Learned estimates of DFT results for materials that may not exist:

We ran ML-r²SCAN on PdCuAu3 [P1] and found that its Young's modulus (Y) is 91 GPa.
When Ti6V4Cu3Pb3O23 [C2/c] is calculated with ML-r2SCAN+U, the Young's modulus (Y) is 170 GPa.